# Machine-learning estimates

We ran ML-r²SCAN on tetragonal Zn₇In₃Rh₆ in I4mm and found that its lowest plasmon energy is 13.4 eV.
We ran ML-r²SCAN on tetragonal Zn₄Mg₃Pd in P4/mmm and found that its lowest plasmon energy is 12.0 eV.
When Y3Cu in P4/mmm is calculated with ML-r²SCAN, the lowest plasmon energy is 12.0 eV.
We ran ML-r²SCAN on rhombohedral HfTa₂W₄ in R3 and found that its lowest plasmon energy is 21.7 eV.
We ran ML-r²SCAN on monoclinic La₄Co₄Ga in C2/m and found that its lowest plasmon energy is 11.9 eV.
When orthorhombic La₂Ni₄In₃Ge in Amm2 is calculated with ML-r²SCAN, the lowest plasmon energy is 12.6 eV.
We ran ML-r²SCAN on trigonal Ca₂Hf₂Ni₆SbP₄ in P3m1 and found that its lowest plasmon energy is 17.4 eV.
When tetragonal Hf₃Ta₂Mn₄Al₃Sn₆ in I4mm is calculated with ML-r²SCAN, the lowest plasmon energy is 17.2 eV.
We ran ML-r²SCAN on monoclinic Sr₄Al₁₆Zn₃Ga₃Si₆C₆ in C2/m and found that its lowest plasmon energy is 14.9 eV.
When Sc2HfPtO in P4/mmm is calculated with ML-r²SCAN, the lowest plasmon energy is 10.2 eV.
We ran ML-r²SCAN on monoclinic La₃Rh₂Ga₄ in C2/m and found that its lowest plasmon energy is 12.9 eV.
When monoclinic Ti₄Nb₃Hf₄ in C2/m is calculated with ML-r²SCAN, the lowest plasmon energy is 13.2 eV.